gallia (Ga2O3) (C2/m, monoclinic), Mg dopant on a Ga site
functional: ML-HSE06
remark: further charges may be stable
trap level E_t − E_v (0/-): 0.79 eV

Cl6K2RbU (R3, rhombohedral)
functional: ML-HSE06
predicted energy gap: 3.15 eV

cubic SrF2(110)/orthorhombic K2S3(010) interface
functional: ML-r²SCAN+rVV10 with HSE06 band edges
valence band offset (SrF2 relative to K2S3): -4.83 eV

Be4MgTe5 (I-4, tetragonal)
functional: ML-HSEsol
high-frequency dielectric constant: 6.44

Ba4RhS (C2/m, monoclinic), (10-1)-oriented surface
functional: ML-r²SCAN+rVV10
γ_surf: 0.32 J/m2

Ba8Y2Si2Te3Se12 (P21/c)
functional: ML-r²SCAN+rVV10
predicted energy gap: 1.89 eV

Ba0.5Sr0.5HfO3/SrZrO3, (001) orientation, at the in-plane lattice constant of PrScO3
functional: an ML model of a dielectric-dependent hybrid + spin-orbit coupling
remark: this method failed a lab check
conduction band offset (SrZrO3 relative to Ba0.5Sr0.5HfO3): -0.15 eV

amorphous Al2O3 with a crystalline VN overlayer, with 7 O/nm² at the interface
functional: ML-r2SCAN
remark: a learned potential made the glass; this method failed a lab check
effective gate work function φ_m,eff: 5.71 eV

CdDyNaO6W (P21, monoclinic)
functional: ML-HSE06
high-frequency dielectric constant: 4.02

Zn3AlAs3 (P4/nmm)
functional: ML-r²SCAN+rVV10
free-carrier plasma frequency: 1.60 eV

RbGeAsSe4 (P21/m)
functional: ML-HSE06
predicted energy gap: 2.00 eV

Ba2Bi6Pd (P-3m1, trigonal), (01-11)-oriented surface
functional: ML-r2SCAN
adsorption energy of NH3 calculated with the r²SCAN functional: -0.63 eV

Ni3B contact on InAlAs2(001)
functional: ML-r2SCAN
interface energy E_int: 1.12 J/m2

VSn8C (P-3m1)
functional: ML-r2SCAN
predicted energy gap: 0.00 eV

amorphous Al46Si24Y23B7 oxide
functional: ML-r²SCAN+rVV10
remark: a learned potential made the glass
energy of formation ΔE_f: -3.26 eV/atom

CsAg2CuSe4 (Cmcm)
functional: ML-HSE06
E_f: -0.36 eV/atom

N3Sc4Si (P63/mmc, hexagonal), (10-11)-oriented surface
functional: ML-PBEsol
γ_surf: 1.84 J/m2

TmAl8CuNi3 (R-3m)
functional: ML-r2SCAN
modulus of elasticity in shear: 83 GPa

a-Si22.4Al7.5Y7.5O53.2N9.4
functional: an ML model of a learned potential
ρ_mass: 3.11 g/cm³

GaP2 (Pbam, orthorhombic)
functional: ML-r²SCAN+rVV10
modulus of elasticity in shear: 42.5 GPa

OsB2 contact on CdS(000-1)
functional: ML-r²SCAN with HSE06 band edges
remark: this method failed a lab check
n-type Schottky barrier height: 0.23 eV

ML ZrS2 on a Tl(10-10) electrode
functional: ML-r²SCAN+rVV10 with HSE06 band edges
remark: this method failed a lab check
n-type Schottky barrier height: 0.28 eV

Na contact on F-terminated diamond(110)
functional: ML-r²SCAN with HSE06 band edges
remark: this method failed a lab check
n-type Schottky barrier height: 0.52 eV

CdCs3MgMo9S9 (P63/m, hexagonal), (12-30)-oriented surface
functional: ML-r²SCAN+rVV10
γ_surf: 0.35 J/m2

tetragonal BaO2(001)/orthorhombic Y3TaO7(010) interface
functional: ML-r²SCAN+rVV10 with HSE06 band edges
valence band offset (BaO2 relative to Y3TaO7): 0.36 eV

KGa2ClO6 (C2)
functional: ML-HSE06
predicted energy gap: 5.18 eV

LuMnRbTe3 (Cmcm, orthorhombic), (130)-oriented surface
functional: ML-r²SCAN+rVV10
γ_surf: 0.39 J/m2

barium trisulfide (BaS3) (P-421m, tetragonal), O dopant on a S site
functional: ML-r²SCAN+rVV10 with HSE06 band edges
remark: further charges may be stable
trap level E_t − E_v (0/-): 1.94 eV

Cr5Cu4 (I4/mmm, tetragonal)
functional: ML-LDA
bulk modulus B: 213 GPa

Cu(111) on ZrO2(101) (tetragonal zirconia structure)
functional: ML-r²SCAN+rVV10 with HSE06 band edges
n-type Schottky barrier height: 1.67 eV

Ce(001) on rock salt-type LiF(110)
functional: ML-r²SCAN+rVV10
remark: this method failed a lab check
interfacial cleavage energy: 0.68 J/m2

Ca2Ge4Ni3Rh (P-4m2, tetragonal)
functional: ML-r2SCAN
modulus of elasticity in shear: 52 GPa